# Estimates from a network trained on simulations for real and hypothetical materials (not simulated directly)

Q: What does ML-DFT-r2SCAN give for Pb5Ru6Al7Pa2Hf in #43?
A: The atomisation energy per atom is 4.99 eV atom⁻¹.

Q: What does ML-r2SCAN+rVV10 give for HfBa8Ge7O24 in #107?
A: The atomisation energy per atom is 5.73 eV atom⁻¹.

Q: What does ML-r2SCAN+rVV10 give for Ge6Ti4Te3Se3 in #148?
A: The atomisation energy per atom is 4.32 eV atom⁻¹.

Task: estimate the ML-DFT-r2SCAN result for SbO2H in #198.
Answer: atomisation energy per atom 3.81 eV atom⁻¹

Q: What does ML-DFT-r2SCAN give for Zn9ScTe6S5 in #44?
A: The atomisation energy per atom is 2.96 eV atom⁻¹.

Task: estimate the ML-r2SCAN+rVV10 result for Sr4SbAs2 in I-42d.
Answer: atomisation energy per atom 3.65 eV atom⁻¹

Q: What does ML-r2SCAN+rVV10 give for the mercury copper telluride HgCuTe2 in #166?
A: The atomisation energy per atom is 2.47 eV atom⁻¹.

Q: What does ML-DFT-r2SCAN give for Rb2CuC2O6 in #12?
A: The atomisation energy per atom is 5.01 eV atom⁻¹.

Task: estimate the ML-r2SCAN+rVV10 result for C7Rb19CoN12 in #2.
Answer: atomisation energy per atom 3.64 eV atom⁻¹

Task: estimate the ML-DFT-r2SCAN result for HgI2-type ZnCl2.
Answer: atomisation energy per atom 2.74 eV atom⁻¹

Q: What does ML-DFT-r2SCAN give for Pd3Cr2Al in Cmmm?
A: The atomisation energy per atom is 4.25 eV atom⁻¹.

Task: estimate the ML-DFT-r2SCAN result for intermetallic Y2Ru in #12.
Answer: atomisation energy per atom 5.18 eV atom⁻¹